Machine-learning estimates, not calculations

{"formula": "Fm-3m DyH2(110) on R-3c Ga2O3(01-12)", "xc": "ML-r2SCAN+rVV10", "remark": "this method failed a lab check: work of separation", "work of separation W_sep [J/m2]": 2.05}